ML-r2SCAN+rVV10 predicts that BeIn2Se2Te2 (P1) has an average phonon frequency of 167 cm-1. ML-r²SCAN gives orthorhombic Nd2Cu3Ga (Fmmm) a density of electronic states at εF of 0.75 per eV per atom. ML-r2SCAN+rVV10 gives Ag2MgPbS4 (I-42m) an E of 34.3 GPa. ML-r²SCAN predicts that trigonal Y3Pd2Zn2P4 (P-3m1) has a stiffness matrix element C44 of 45.1 GPa.